Crystal; Space group; Method; Highest longitudinal phonon frequency at gamma [cm-1]
HgLa2Te4; Cmcm; ML-r2SCAN+rVV10; 169